README: all listed values are machine-learned estimates of what the stated method would give and should not be cited as calculations or measurements. Some random noise has been added.

The predicted total vacancy-dopant binding energy for a single TeAsV defect in germanium (remark: all defects neutral), using estimated HSE06, is 3.86 eV.
For an interstitial H atom adjacent to the Ni interstitial in zinc-blende ZnSe, the association energy (energy released on pairing, with all species neutral) expected from estimated HSE06 is 2.06 eV.
Evaluating the relaxed separation work for a layer of Fe(110) on a substrate of Sn-ended Zr2SnC(0001) (211 MAX structure) with 5.1 N atoms per square nanometre sandwiched between them (remark: not checked against measurements) with estimated r2SCAN gives 1.93 J/m2.
The segregation energy (energy change on moving the dopant from inside the semiconductor to its most stable interface site) that estimated r2SCAN assigns to interstitial O at the junction of Pd and Si(111) (remark: an idealized interface) is about -0.16 eV.
